These calculated values have been blurred a little, so none is exact

zinc-blende GaAs [F-43m], B on Ga's site next to Cu on Ga's site by approximate HSE06 hybrid DFT => binding energy (positive if they attract) (B_Ga(0) + Cu_Ga(-1) → B_Ga–Cu_Ga(-1)) 0.42 eV
bixbyite Y2O3, defect pair of a hafnium dopant on an yttrium site and a zirconium dopant on an yttrium site by approximate HSE06 hybrid DFT => binding energy (positive if they attract) (Hf_Y(0) + Zr_Y(0) → Hf_Y–Zr_Y(0)) 0.24 eV
zinc oxide (ZnO) [P63mc, No. 186], As_i migration, wurtzite, triply positive by approximate HSE06 hybrid DFT (remark: In r2SCAN a form with the displaced host atom further from the guest, or the host further rearranged, lies up to 0.4 eV below the lowest compact form) => migration barrier (within the (0 0 1) plane) 0.91 eV
Ga2O3 [C2/m], Zn migration by the vacancy mechanism, β-phase, on Ga's site, paired with a vacancy of Ga, charge -4 by approximate HSE06 hybrid DFT (remark: The guest and the vacancy have formal charges of one sign, so they may repel, and be kept together only by the definition) => migration barrier (along [0 0 1]) 2.05 eV
antiferrodistortive SrTiO3, defect pair of a fluorine dopant on an oxygen site and a titanium-site vacancy by approximate HSE06 hybrid DFT (remark: sensitive to the host's soft mode; the perfect host can distort, which the reference lacks; F_O–v_Ti can rearrange into a lower defect; v_Ti can rearrange into a lower defect) => binding energy (positive if they attract) (Fermi level at the conduction band's bottom) 0.74 eV
monoclinic HfO2 [P21/c], Lu on Hf's site next to S on O's site by approximate HSE06 hybrid DFT (remark: the host may rearrange around Lu_Hf–S_O(+5); Lu_Hf–S_O(+5) may not be converged; a level of Lu_Hf–S_O may be missing) => transition level above valence band (+5/+3) 1.86 eV
h-BN [P63/mmc, No. 194], defect pair of a carbon dopant on a nitrogen site and a nitrogen-site vacancy by approximate HSE06 hybrid DFT (remark: C_N–v_N(0) has rearranged away from the named sites) => binding energy (positive if they attract) (between neutral defects) 3 eV
alpha-Al2O3, defect pair of a carbon dopant on an aluminum site and a hafnium dopant on an aluminum site by approximate HSE06 hybrid DFT (remark: C_Al–Hf_Al(-4) can rearrange into a lower defect; C_Al–Hf_Al(-4) has rearranged away from the named sites; the host may rearrange around C_Al–Hf_Al(-4); C_Al–Hf_Al(-4) may not be converged; the host may rearrange around C_Al(-3)) => binding energy (positive if they attract) (C_Al(-3) + Hf_Al(-1) → C_Al–Hf_Al(-4)) 3.86 eV